These calculated values have been blurred a little, so none is exact

* WSe2 in P63/mmc, Li migration by the interstitial mechanism, bulk 2H, charge +1: approximate r2SCAN migration energy for two-dimensional diffusion in the (0 0 1) plane 0.46 eV
* ZnS in F-43m, Li migration by the interstitial mechanism, zinc-blende, charge +1: approximate r2SCAN three-dimensional migration energy 0.25 eV
* AlAs in F-43m, Zn migration by the vacancy mechanism, zinc-blende, on Al's site, paired with a vacancy of Al, charge -4: approximate HSE06 (remark: The guest and the vacancy have formal charges of one sign, so they may repel, and be kept together only by the definition) three-dimensional migration energy 1.45 eV
* Y2O3 (yttrium oxide) in Ia-3, diffusion of yttrium-site zinc via yttrium vacancies, bixbyite, q=-4: approximate HSE06 (remark: The guest and the vacancy have formal charges of one sign, so they may repel, and be kept together only by the definition) three-dimensional migration energy 2.54 eV
* WS2 (tungsten sulfide) in P63/mmc, Fe_i diffusion, bulk 2H, q=0, unpaired electrons: 2: approximate r2SCAN migration energy for two-dimensional diffusion in the (0 0 1) plane 1 eV
* ordered Hf0.5Zr0.5O2 in Pc, Ga_i diffusion, ordered ferroelectric, q=+3: approximate r2SCAN migration barrier Em in the [1 0 0] direction 1.93 eV
* TiO2 (titanium oxide) in I41/amd, Ga_i diffusion, anatase, q=+3: approximate r2SCAN three-dimensional migration energy 0.52 eV
* TaN (tantalum nitride) in P-6m2, diffusion of tantalum-site vanadium via tantalum vacancies, WC-type: approximate r2SCAN migration energy for two-dimensional diffusion in the (0 0 1) plane 3.48 eV
* F1 O1 Y1 in R-3m, diffusion of yttrium-site scandium via yttrium vacancies, rhombohedral, q=-3: approximate HSE06 migration energy for two-dimensional diffusion in the (0 0 1) plane 2.55 eV
* GaSb in F-43m, Y migration by the vacancy mechanism, zinc-blende, on Ga's site, paired with a vacancy of Ga, charge -3: approximate r2SCAN (remark: The lowest form's or the saddle's largest moves, in the smaller cell and then in HSE06, add up to over 0.8 Å, so HSE06's value is less sure) three-dimensional migration energy 2.24 eV
* BAs in F-43m, Pt migration by the interstitial mechanism, zinc-blende, charge 0: approximate r2SCAN three-dimensional migration energy 1.46 eV
* Al2O3 (aluminum oxide) in C2/m, Be_i diffusion, θ-phase, q=+2: approximate r2SCAN migration barrier Em in the [0 1 0] direction 0.64 eV